Machine-learning estimates for known or invented materials (not first-principles results).

With ML-DFT-r2SCAN, we obtain for CrK2O13Te4Zn (space group C2, no. 5) a static dielectric constant of 11.6. With ML-DFT-r2SCAN, we obtain for FLa8O31SiTa7 (space group P1, no. 1) a static dielectric constant of 29.7. With ML-DFT-r2SCAN, we obtain for BiC4N4RbS4 (space group P21212, no. 18) a static dielectric constant of 13.1. With ML-r²SCAN+U, with HSE06's ε∞, we obtain for the nickel palladium oxide NiPd2O3 (space group Cccm, no. 66) a static dielectric constant of 10.2. With ML-r²SCAN+U and HSE06, we obtain for the thallium barium chromium fluoride TlBa2Cr2F11 (space group I4/mmm, no. 139) a static dielectric constant of 10.7. With ML-r²SCAN+U and HSE06, we obtain for CrMg2O6Sb (space group C2/m, no. 12) a static dielectric constant of 12.0. With ML-DFT-r2SCAN, we obtain for In8W7Se15S7 (space group P3) a static dielectric constant of 11.0. Calculations on the strontium zinc cadmium arsenide Sr3Zn2Cd4As6 (space group Pnma, no. 62) with ML-r²SCAN and r²SCAN+rVV10 yield a static dielectric constant of 22.9. Calculations on BaLuF5 (space group C2/c) with ML-DFT-r2SCAN yield a static dielectric constant of 9.8. Calculations on C5CaLi3N5O2 (space group P-1, no. 2) with ML-r²SCAN+D4 yield a static dielectric constant of 5.87. Calculations on InNa3Sb2Se4Te2 (space group C2/m, no. 12) with ML-DFT-r2SCAN yield a static dielectric constant of 67. Calculations on the lithium zinc gallium sulfide Li2ZnGa4S8 (space group Pcca, no. 54) with ML-HSEsol yield a static dielectric constant of 8.0. With ML-DFT-r2SCAN, we obtain for F7GeTa (space group P21, no. 4) a static dielectric constant of 15.5. Calculations on the bismuth gallium selenide BiGaSe3 (space group Ama2, no. 40) with ML-r²SCAN and r²SCAN+rVV10 yield a static dielectric constant of 16.7. Calculations on Ba2GdMoO6 (space group C2/m) with ML-r²SCAN+U and HSE06 yield a static dielectric constant of 37.8. With ML-DFT-r2SCAN, we obtain for Cu2CdTiSSe3 (space group Cm) a static dielectric constant of 11.9. With ML-r²SCAN and r²SCAN+rVV10, we obtain for the lithium aluminum sulfide Li5AlS4 (space group Pnma, no. 62) a static dielectric constant of 8.4. Calculations on the zirconium tin oxide ZrSnO3 (space group R3m, no. 160) with ML-DFT-r2SCAN yield a static dielectric constant of 35.8. Calculations on the lithium copper vanadium oxide Li2CuVO4 (space group I-42m, no. 121) with ML-r²SCAN+U, with HSE06's ε∞ yield a static dielectric constant of 9.7. Calculations on C18H28F6O6Zn (space group P-1, no. 2) with ML-r²SCAN and r²SCAN+rVV10 yield a static dielectric constant of 3.62. With ML-DFT-r2SCAN, we obtain for Fr2AmO4 (space group I4/mmm) a static dielectric constant of 13.3. With ML-r²SCAN+U, we obtain for Sr2MoO5 (space group Pna21) a static dielectric constant of 17.7. With ML-r²SCAN+rVV10, we obtain for Zn4(BH4)(BO3)2F (space group P2) a static dielectric constant of 5.03. Calculations on Al2S5SeZn3 (space group R3, no. 146) with ML-r²SCAN and r²SCAN+rVV10 yield a static dielectric constant of 7.8.